hexagonal Zr3Hf4N (No. 182) | ML-DFT (r2SCAN) | predicted band gap 0.0 eV
monoclinic AgGeAsSe3 (No. 9) | ML-DFT (r2SCAN) | predicted band gap 1.1 eV
monoclinic C14H9Cl2NO (No. 4) | ML-r2SCAN+rVV10 | predicted band gap 3.0 eV
tetragonal PtTc2Hf3 (No. 123) | ML-DFT (r2SCAN) | predicted band gap 0.0 eV
orthorhombic Sc3NiO6 (No. 73) | ML-r2SCAN+U | predicted band gap 1.0 eV
cubic Ru3ReGe4 (No. 229) | ML-DFT (r2SCAN) | predicted band gap 0.0 eV
orthorhombic Zn9Ni2Rh3 (No. 71) | ML-DFT (r2SCAN) | predicted band gap 0.0 eV
rhombohedral Sc6Cd4O13 (No. 148) | ML-DFT (r2SCAN) | predicted band gap 3.2 eV